# Approximate values from a learned model for materials that may not exist (not simulated directly)

1. AlAs₁₋ₓPₓ (x = 0.125)/GaAs₁₋ₓSbₓ (x = 0.9375) heterojunction on GaSb(110): ML-HSE06 with spin–orbit coupling (remark: this method failed a lab check) barrier height for electrons going from AlAs₀.₈₇₅P₀.₁₂₅ to GaAs₀.₀₆₂₅Sb₀.₉₃₇₅ 0.25 eV
2. In₀.₅₆₂₅Al₀.₀₆₂₅Ga₀.₃₇₅As/AlP heterojunction on GaP(001): ML-HSE06 with spin–orbit coupling (remark: this method failed a lab check) barrier height for electrons going from In₀.₅₆₂₅Al₀.₀₆₂₅Ga₀.₃₇₅As to AlP 0.00 eV
3. InₓGa₁₋ₓP (x = 0.25)/AlₓGa₁₋ₓP (x = 0.3125) heterojunction on AlAs₀.₀₆₂₅P₀.₉₃₇₅(001): ML-HSE06 with spin–orbit coupling (remark: this method failed a lab check) barrier height for electrons going from In₀.₂₅Ga₀.₇₅P to Al₀.₃₁₂₅Ga₀.₆₈₇₅P -0.18 eV
4. Ge/CdS₁₋ₓSeₓ (x = 0.1875) heterojunction on InP(001): ML-HSE06 with spin–orbit coupling (remark: this method failed a lab check) barrier height for electrons going from Ge to CdS₀.₈₁₂₅Se₀.₁₈₇₅ -0.12 eV
5. In0.375Ga0.625As/GaAs on AlAs0.5625P0.4375(001): ML-HSE06 with spin–orbit coupling (remark: this method failed a lab check) barrier height for electrons going from In₀.₃₇₅Ga₀.₆₂₅As to GaAs 0.35 eV
6. AlAs₁₋ₓPₓ (x = 0.125)/In₀.₆₈₇₅Al₀.₃₁₂₅As₀.₇₅Sb₀.₂₅ heterojunction on AlAs(110): ML-HSE06 with spin–orbit coupling (remark: this method failed a lab check) barrier height for electrons going from AlAs₀.₈₇₅P₀.₁₂₅ to In₀.₆₈₇₅Al₀.₃₁₂₅As₀.₇₅Sb₀.₂₅ -0.34 eV
7. In₀.₀₆₂₅Al₀.₁₈₇₅Ga₀.₇₅As₀.₁₈₇₅Sb₀.₈₁₂₅/AlSb heterojunction on Al₀.₃₇₅Ga₀.₆₂₅Sb(001): ML-HSE06 with spin–orbit coupling (remark: this method failed a lab check) barrier height for electrons going from In₀.₀₆₂₅Al₀.₁₈₇₅Ga₀.₇₅As₀.₁₈₇₅Sb₀.₈₁₂₅ to AlSb 0.57 eV
8. AlₓGa₁₋ₓAs (x = 0.0625)/In₀.₃₁₂₅Al₀.₂₅Ga₀.₄₃₇₅As heterojunction on GaAs(110): ML-HSE06 with spin–orbit coupling (remark: this method failed a lab check) barrier height for electrons going from Al₀.₀₆₂₅Ga₀.₉₃₇₅As to In₀.₃₁₂₅Al₀.₂₅Ga₀.₄₃₇₅As 0.00 eV
9. MgSe₁₋ₓTeₓ (x = 0.9375)/InSb heterojunction on CdTe(001): ML-HSE06 with spin–orbit coupling (remark: this method failed a lab check) barrier height for electrons going from MgSe₀.₀₆₂₅Te₀.₉₃₇₅ to InSb -1.27 eV
10. GaAs0.5Sb0.5/In0.875Al0.125As0.8125P0.1875 on In0.5Ga0.5As(001): ML-HSE06 with spin–orbit coupling (remark: this method failed a lab check) barrier height for electrons going from GaAs₀.₅Sb₀.₅ to In₀.₈₇₅Al₀.₁₂₅As₀.₈₁₂₅P₀.₁₈₇₅ -0.40 eV
11. InP/In₀.₂₅Al₀.₇₅As₀.₃₇₅P₀.₆₂₅ heterojunction on InP(001): ML-HSE06 with spin–orbit coupling (remark: this method failed a lab check) barrier height for electrons going from InP to In₀.₂₅Al₀.₇₅As₀.₃₇₅P₀.₆₂₅ 0.26 eV
12. GaAs₁₋ₓSbₓ (x = 0.75)/Al₀.₆₈₇₅Ga₀.₃₁₂₅As₀.₆₂₅Sb₀.₃₇₅ heterojunction on GaAs(001): ML-HSE06 with spin–orbit coupling (remark: this method failed a lab check) barrier height for electrons going from GaAs₀.₂₅Sb₀.₇₅ to Al₀.₆₈₇₅Ga₀.₃₁₂₅As₀.₆₂₅Sb₀.₃₇₅ -0.02 eV
13. CdₓMg₁₋ₓS (x = 0.3125)/Ge heterojunction on Si₀.₅₉₃₇₅Ge₀.₄₀₆₂₅(001): ML-HSE06 with spin–orbit coupling (remark: this method failed a lab check) barrier height for electrons going from Cd₀.₃₁₂₅Mg₀.₆₈₇₅S to Ge 0.00 eV
14. Si0.125Ge0.875/MgSe on Ge(110): ML-HSE06 with spin–orbit coupling (remark: this method failed a lab check) barrier height for electrons going from Si₀.₁₂₅Ge₀.₈₇₅ to MgSe 0.34 eV
15. CdS₁₋ₓSeₓ (x = 0.6875)/AlₓGa₁₋ₓSb (x = 0.875) heterojunction on GaAs(110): ML-HSE06 with spin–orbit coupling (remark: this method failed a lab check) barrier height for electrons going from CdS₀.₃₁₂₅Se₀.₆₈₇₅ to Al₀.₈₇₅Ga₀.₁₂₅Sb 0.57 eV
16. Al0.625Ga0.375N/In0.375Al0.625N on Al0.1875Ga0.8125N(0001): ML-HSE06 with spin–orbit coupling (remark: this method failed a lab check) barrier height for electrons going from Al₀.₆₂₅Ga₀.₃₇₅N to In₀.₃₇₅Al₀.₆₂₅N -1.18 eV
17. Al0.1875Ga0.8125Sb/Hg0.6875Cd0.3125Se on GaSb(110): ML-HSE06 with spin–orbit coupling (remark: this method failed a lab check) barrier height for electrons going from Al₀.₁₈₇₅Ga₀.₈₁₂₅Sb to Hg₀.₆₈₇₅Cd₀.₃₁₂₅Se -1.32 eV
18. AlSb/Hg₀.₅Cd₀.₃₁₂₅Mg₀.₁₈₇₅Se heterojunction on GaSb(110): ML-HSE06 with spin–orbit coupling (remark: this method failed a lab check) barrier height for electrons going from AlSb to Hg₀.₅Cd₀.₃₁₂₅Mg₀.₁₈₇₅Se -1.50 eV
19. AlₓGa₁₋ₓAs (x = 0.125)/AlₓGa₁₋ₓAs (x = 0.5625) heterojunction on GaSb(001): ML-HSE06 with spin–orbit coupling (remark: this method failed a lab check) barrier height for electrons going from Al₀.₁₂₅Ga₀.₈₇₅As to Al₀.₅₆₂₅Ga₀.₄₃₇₅As 0.45 eV
20. AlSb/InₓAl₁₋ₓAs (x = 0.75) heterojunction on InAs(110): ML-HSE06 with spin–orbit coupling (remark: this method failed a lab check) barrier height for electrons going from AlSb to In₀.₇₅Al₀.₂₅As -1.10 eV
21. Al₀.₈₁₂₅Ga₀.₁₈₇₅As₀.₆₂₅Sb₀.₃₇₅/AlAs₁₋ₓSbₓ (x = 0.75) heterojunction on In₀.₆₈₇₅Ga₀.₃₁₂₅As(001): ML-HSE06 with spin–orbit coupling (remark: this method failed a lab check) barrier height for electrons going from Al₀.₈₁₂₅Ga₀.₁₈₇₅As₀.₆₂₅Sb₀.₃₇₅ to AlAs₀.₂₅Sb₀.₇₅ 0.10 eV
22. InₓAl₁₋ₓAs (x = 0.4375)/In₀.₃₇₅Al₀.₆₂₅As₀.₈₁₂₅P₀.₁₈₇₅ heterojunction on In₀.₃₇₅Al₀.₆₂₅As(001): ML-HSE06 with spin–orbit coupling (remark: this method failed a lab check) barrier height for electrons going from In₀.₄₃₇₅Al₀.₅₆₂₅As to In₀.₃₇₅Al₀.₆₂₅As₀.₈₁₂₅P₀.₁₈₇₅ 0.16 eV
23. In₀.₈₁₂₅Ga₀.₁₈₇₅As₀.₇₅Sb₀.₂₅/In₀.₄₃₇₅Al₀.₅₆₂₅As₀.₅Sb₀.₅ heterojunction on GaSb(001): ML-HSE06 with spin–orbit coupling (remark: this method failed a lab check) barrier height for electrons going from In₀.₈₁₂₅Ga₀.₁₈₇₅As₀.₇₅Sb₀.₂₅ to In₀.₄₃₇₅Al₀.₅₆₂₅As₀.₅Sb₀.₅ 0.87 eV
24. Al₀.₃₇₅Ga₀.₆₂₅As₀.₈₁₂₅P₀.₁₈₇₅/In₀.₅Al₀.₃₁₂₅Ga₀.₁₈₇₅As heterojunction on InP(001): ML-HSE06 with spin–orbit coupling (remark: this method failed a lab check) barrier height for electrons going from Al₀.₃₇₅Ga₀.₆₂₅As₀.₈₁₂₅P₀.₁₈₇₅ to In₀.₅Al₀.₃₁₂₅Ga₀.₁₈₇₅As -0.32 eV